crystal & symmetry & system & method & remark & result \\
\hline
La12Ag4Pd3Au9 (100) & Imm2 & - & ML-DFT (r2SCAN) & - & work function 3.15 eV \\
YNi2 & Imma & pair of Ni_Y and Y_Ni antisite defects, charge: 0 & ML-DFT (r2SCAN) & - & energy to exchange two nearby atoms 3.09 eV \\
Zr5Si3 contact to gallium nitride (10-10) & - & - & ML-DFT (r2SCAN) & - & interface energy 0.70 J/m² \\
MgMnCl(PCl4) & Cc & for T = 300 K & ML-r²SCAN+U & - & isotopically pure lattice thermal conductivity 0.85 W/(m K) \\
Ti2GaSi & P4/mmm & - & ML-r²SCAN, quasi-harmonic to first order & - & mean linear thermal expansion at 300 K by r2SCAN 10.0 10⁻⁶/K \\
TaRuS4 homobilayer & - & - & ML-r²SCAN+rVV10 & this method failed a lab check & work of separation 0.364 J/m² \\
Y4B6O15 & P2_1 & - & ML-hybrid DFT (HSE06) & - & estimated band gap 7.02 eV \\
glassy silicon hafnium oxide (Hf/(Si+Hf) = 0.09) & - & - & ML-r²SCAN with HSE06's shift & a learned potential made the glass; this method failed a lab check & estimated Tauc gap 6.77 eV \\
BaGeWO6 & P-31c & for T = 300 K & ML-DFT (r2SCAN) & - & isotopically pure lattice thermal conductivity 3.3 W/(m K) \\
As2TeSe2 & Pnma & - & ML-r²SCAN+rVV10 & without LO-TO splitting & highest zone-center phonon 255 cm-1 \\
TiZn7CuSnRu2 & P6_3mc & - & ML-DFT (r2SCAN) & - & estimated band gap 0.00 eV \\
KBiAu10 & Pmmm & - & ML-DFT (r2SCAN) & - & plasma energy in r2SCAN 4.70 eV \\
Ru3Co (130) & P4_2/n & - & an ML model of the study of adsorption in HSE06 (starting from r²SCAN's structures) & - & adsorption energy of N by HSE06 -1.02 eV \\
a-SiO2/a-HfO2 (Ac oxide layer) & - & - & ML-DFT (r2SCAN) & a learned potential made the glass; this method failed a lab check; the HfO2 is largely crystalline & threshold shift -0.599 V \\
CaTaVO6 & R-3 & - & ML-DFT (r2SCAN) & - & formation energy -3.01 eV/atom \\
In0.5Al0.1875Ga0.3125As/Mg0.625Zn0.375Se interface (substrate: InP(001)) & - & - & ML-HSE06+SOC & this method failed a lab check & hole barrier from the first layer into the second 1.34 eV \\
glassy Al0.72Li0.28Ox & - & - & ML-r²SCAN+rVV10 & a learned potential made the glass & density 2.79 g/cm³ \\
Zr2Sc3Al (301) & Cm & - & ML-DFT (r2SCAN) & - & surface energy 1.51 J/m2 \\
non-crystalline Sn–W–As (47 at.% Sn, 34 at.% W and 19 at.% As) & - & - & ML-DFT (r2SCAN) & a learned potential made the glass & static dielectric constant 22.2 \\
amorphous Al46Sr43Mo11 oxide & - & - & ML-r²SCAN+rVV10 & a learned potential made the glass & formation energy -3.16 eV/atom \\
glassy Ge–Sb–Te (7 at.% Ge, 4 at.% Sb and 89 at.% Te) & - & - & ML-r²SCAN with HSE06's shift & a learned potential made the glass; this method failed a lab check & estimated Tauc gap 0.50 eV \\
CaMgCdP2 (11-1) & P2_1/m & - & ML-DFT (r2SCAN) & - & ionization potential 4.12 eV \\
La4O4TeS & P-3m1 & - & ML-DFT (r2SCAN) & - & shear modulus 45.8 GPa \\
La2YK3Te6 & P1 & - & ML-r²SCAN+rVV10 & - & estimated band gap 1.84 eV \\